Learned estimates of DFT results for possibly hypothetical materials (not simulated directly):

Compound & Space group & Theory & Elastic constant (C33) [GPa] \\
\hline
tetragonal Sr$_{2}$Au$_{3}$Zn$_{4}$Mg & P$\bar{4}$m2 & ML-r2SCAN meta-GGA & 89 \\